Predictions of a model fitted to DFT for real and hypothetical materials (not first-principles results):

With ML-r²SCAN, we obtain for the (10-10) surface plane of TlNi<sub>2</sub>S<sub>3</sub> (thallium nickel sulfide) (space group P-3m1, #164) an ionization potential of 5.17 eV.
With ML-r2SCAN+rVV10, we obtain for Ac<sub>2</sub>KSbP<sub>2</sub>Se<sub>4</sub>(101) surface (space group C2/c, #15) an ionization potential of 4.43 eV.
With ML-r²SCAN, we obtain for the (001) surface of CsNbZn4SeI2Br14 (space group P-1) an ionization potential of 6.39 eV.
With ML-r²SCAN, we obtain for the (100) surface plane of GeS (germanium monosulfide) (space group P2<sub>1</sub>3, #198) an ionization potential of 5.36 eV.
Calculations on GaBeAsTe(11-20) surface (space group R3m, #160) with ML-r²SCAN yield an ionization potential of 5.29 eV.
Calculations on the (001) surface plane of CsCu<sub>2</sub>S<sub>3</sub> (cesium copper sulfide) (space group P2<sub>1</sub>/c, #14) with ML-r²SCAN yield an ionization potential of 2.90 eV.
With ML-r²SCAN, we obtain for S<sub>3</sub>Ge<sub>2</sub>(102) surface (space group P4<sub>3</sub>2<sub>1</sub>2, #96) an ionization potential of 5.71 eV.
Calculations on the (0001) surface of Ba4Y2BiAsO12 (space group R-3) with ML-r2SCAN+rVV10 yield an ionization potential of 4.01 eV.
Calculations on the (100) surface of Rb2Cr2O(AsO4)2 (space group Pnma) with ML-r2SCAN+U yield an ionization potential of 4.43 eV.
Calculations on Ta<sub>3</sub>Hf<sub>2</sub>LaBr<sub>2</sub>N<sub>8</sub>(11-22) surface (space group P3m1, #156) with ML-r²SCAN yield an ionization potential of 5.21 eV.
Calculations on Bi<sub>3</sub>KO<sub>4</sub>Br<sub>2</sub>(001) surface (space group Amm2, #38) with ML-r²SCAN yield an ionization potential of 6.47 eV.
With ML-r2SCAN+D4, we obtain for Ge<sub>2</sub>P<sub>2</sub>Se<sub>5</sub>(0001) surface (space group P-3m1, #164) an ionization potential of 5.09 eV.